Output of a DFT surrogate (not calculations)

1. Ba3NF3 (#11), Ge-on-N substitution: ML-DD-RSH-CAM (remark: further charges may be stable) trap level E_t − E_v (0/+) 1.90 eV
2. Ge3N (R-3c), (10-14) surface: ML-r2SCAN meta-GGA work function Φ 4.70 eV
3. non-crystalline Al23Se73Te4: ML-r2SCAN+rVV10 (remark: a learned potential made the glass) energy of formation -0.40 eV per atom
4. Th4O7 (Fd-3m), (100) surface: ML-RPBE RPBE ΔE_ads(*H) -0.58 eV
5. Cs6RbNbTl2O9 (P-1): ML-r2SCAN meta-GGA hole eff. mass 11.4 m0
6. (010) Na2ZnSn5 surface (#9), from the bulk band edges: ML-r2SCAN meta-GGA valence band maximum below the vacuum level 3.96 eV
7. Na16Mg3SnGe8S28 (Cc): ML-HSE06 hybrid DFT estimated E_gap 2.95 eV
8. non-crystalline As60S35Se5: ML-r2SCAN+D3 (remark: a learned potential made the glass) ΔE_f 0.01 eV per atom